Estimated by a model fitted to DFT

4H-SiC, Mn_i migration, triply positive by surrogate r²SCAN → migration barrier 2.88 eV
AlAs, vacancy-assisted diffusion of substitutional nitrogen on arsenic sites, triply negative by surrogate r²SCAN → migration barrier 2.7 eV
o-HfO2 in Pca21, #29, manganese-beryllium pair (Mn_Hf–Be_Hf) by estimated HSE → binding energy (positive if they attract) (between neutral defects) 0.97 eV
hexagonal La2O3, chromium-vacancy pair (Cr_i–V_O) by ML-predicted HSE (remark: shallow levels aren't counted) → transition level above valence band (+4/+3) 2.55 eV
wurtzite ZnO in P63mc, Be on Zn's site next to S on O's site by surrogate HSE (remark: shallow levels aren't counted) → transition level below conduction band (+2/+1) 2.32 eV
fluorite-type CaF2, Sn_i migration, net charge +4 by ML-estimated r²SCAN → migration barrier 2.61 eV
alpha-quartz SiO2, magnesium-gallium pair (Mg_Si–Ga_O) by surrogate HSE → binding energy (positive if they attract) (Ga_O(+2) + Mg_Si(0) → Ga_O–Mg_Si(+2)) 7.4 eV
GaN, lanthanum-iodine pair (La_Ga–I_N) by ML-predicted HSE → binding energy (positive if they attract) (I_N(0) + La_Ga(0) → I_N–La_Ga(0)) 0.34 eV